None of the values below was calculated or measured; each is a machine-learned estimate of what the named method would yield. Some random noise has been added.

For the trapping energy (energy released when the neutral cluster binds one more neutral interstitial) of the vacancy-dopant cluster N3V in germanium with a single C interstitial attached, estimated hybrid DFT (HSE06) yields 3.8 eV.
For a layer of TiN(001) on a substrate of FeB-structured TiB(210) with 10.2 atoms/nm² of B sandwiched between them (remark: not checked against measurements), the relaxed work of separation at the estimated DFT (r2SCAN) level of theory is 1.3 J m-2.
For the association energy for neutral pair from neutral constituents (energy cost of separating the pair) for Al on Ga's site next to Hf on Ga's site in zinc-blende GaP (F-43m), the estimated hybrid DFT (HSE06) value is 0.80 eV.
Using estimated hybrid DFT (HSE06), we find that the sequential binding energy (energy with which the preformed neutral cluster holds one further neutral interstitial) for one Nb atom in an interstitial position held at the vacancy-dopant cluster N2V in α-Ge is 4.7 eV.
The estimated r2SCAN+rVV10 work of separation (relaxed separated slabs minus the joined interface, per unit area, with the impurity on its preferred side) for Sn(100) on C49-structured HfSi2(111) with a sheet density of 1.1e15 H atoms per cm² where the two meet (remark: this method has passed no lab check, and failed one on pairs that react) is 0.7 J m-2.
At the estimated DFT (r2SCAN) level, the best-site segregation energy (interface minus semiconductor interior) for substitutional B at the boundary between Si(001) and a film of ScP (remark: an idealized interface) is -0.6 eV.
With exchange and correlation described by estimated DFT (r2SCAN), the interfacial segregation energy for the W interstitial located at the Si(111)/CoSi2 boundary (remark: an idealized interface) is -3.1 eV.
